Machine-learning estimates, not calculations

Ti5Si3(10-11) [P63/mcm]/MgB2(10-11) [P6/mmm] interface by ML-estimated r2SCAN+rVV10 → ideal work of separation (W_sep) 3.21 J/m^2
V(100) [Im-3m]/Sr3P4(010) [Fdd2] interface by ML-estimated r2SCAN+rVV10 (remark: this method failed a lab check: work of separation) → ideal work of separation (W_sep) 2.58 J/m^2
Sr(111) deposited on TiSi-terminated Ti5Si3(10−11) by ML-estimated r2SCAN+rVV10 (remark: this method has passed no lab check, and failed one on pairs that react) → separation work 1.76 J/m^2
La(111) [Fm-3m]/Mo5Si3(110) [I4/mcm] interface by ML-estimated r2SCAN+rVV10 → ideal work of separation (W_sep) 3.05 J/m^2
P4/mbm V3B2(110) on P-3m1 SrMg2Sb2(0001) by ML-estimated r2SCAN+rVV10 (remark: this method failed a lab check: work of separation) → ideal work of separation (W_sep) 2.13 J/m^2
I4/mcm Fe2B(101) on I4/mcm Ta2Ni(101) by ML-estimated r2SCAN+rVV10 → ideal work of separation (W_sep) 5.06 J/m^2
Al(111) deposited on ZnWO4(010) by ML-estimated r2SCAN+rVV10 (remark: this method failed a lab check: a work of adhesion's change between two substrates) → separation work 0.91 J/m^2
Fm-3m BaO(100) on Fm-3m Rb2PtCl6(110) by ML-estimated r2SCAN+rVV10 → ideal work of separation (W_sep) 0.27 J/m^2
BaAg5(0001) [P6/mmm]/RuAl(100) [Pm-3m] interface by ML-estimated r2SCAN+rVV10 → ideal work of separation (W_sep) 2.95 J/m^2
ZrS(001) [P4/nmm]/Cr3C(011) [Pnma] interface by ML-estimated r2SCAN+rVV10 → ideal work of separation (W_sep) 2.86 J/m^2
P-62m TaN(10-10) on P-6m2 MoP(0001) by ML-estimated r2SCAN+rVV10 → ideal work of separation (W_sep) 4.81 J/m^2
Fm-3m Pd(100) on I4/mcm Pt3Ge(211) by ML-estimated r2SCAN+rVV10 → ideal work of separation (W_sep) 3.56 J/m^2
Fd-3m CoAl2O4(100) on Pm-3m ScF3(100) by ML-estimated r2SCAN+rVV10 → ideal work of separation (W_sep) 2.46 J/m^2
Hf(0001) [P63/mmc]/GaF3(10-14) [R-3c] interface by ML-estimated r2SCAN+rVV10 (remark: this method failed a lab check: work of separation) → ideal work of separation (W_sep) 3.53 J/m^2
TaN(10-10) [P-62m]/Bi(0001) [R-3m] interface by ML-estimated r2SCAN+rVV10 → ideal work of separation (W_sep) 1.52 J/m^2
ZrN(100) [Fm-3m]/Si(110) [Fd-3m] interface by ML-estimated r2SCAN+rVV10 (remark: this method failed a lab check: work of separation) → ideal work of separation (W_sep) 2.06 J/m^2
Al3Sc(111) deposited on YPO4(100) by ML-estimated r2SCAN+rVV10 (remark: this method failed a lab check: a work of adhesion's change between two substrates) → separation work 0.84 J/m^2
ZrMo2(111) [Fd-3m]/Nb2O5(100) [C2/c] interface by ML-estimated r2SCAN+rVV10 (remark: this method failed a lab check: work of separation) → ideal work of separation (W_sep) 3.7 J/m^2
Os(10-10) [P63/mmc]/NbTe4(110) [P4/mcc] interface by ML-estimated r2SCAN+rVV10 → ideal work of separation (W_sep) 1.93 J/m^2
Fm-3m NdSb(100) on I4/m Ti4O5(001) by ML-estimated r2SCAN+rVV10 → ideal work of separation (W_sep) 1.52 J/m^2
Pd(100) [Fm-3m]/BaNb4O6(100) [P4/mmm] interface by ML-estimated r2SCAN+rVV10 → ideal work of separation (W_sep) 3.51 J/m^2
Mo2N(001) [I41/amd]/Zr2Si(001) [I4/mcm] interface by ML-estimated r2SCAN+rVV10 → ideal work of separation (W_sep) 4.12 J/m^2
Co(0001) [P63/mmc]/VP(10-10) [P63/mmc] interface by ML-estimated r2SCAN+rVV10 → ideal work of separation (W_sep) 3.32 J/m^2
P4/mmm MnIr(110) on I4/mmm Y2BiO2(101) by ML-estimated r2SCAN+rVV10 → ideal work of separation (W_sep) 1.99 J/m^2